{"compound": "amorphous As91Sc9 oxynitride with 23% N", "method": "ML-HSE", "remark": "a learned potential made the glass", "predicted bandgap energy with band tails included [eV]": 3.45}